These calculated values have been blurred a little, so none is exact

{"compound": "wurtzite BeO", "space_group": "P63mc", "system": "vacancy of Be next to a vacancy of Be", "method": "approximate hybrid DFT (HSE06)", "remark": "v_Be–v_Be(-4) may not be converged; v_Be–v_Be can rearrange into a lower defect", "binding energy of the complex ((V_Be-V_Be)^-4 formed from V_Be^-2 + V_Be^-2, > 0 is attractive) [eV]": -2.74}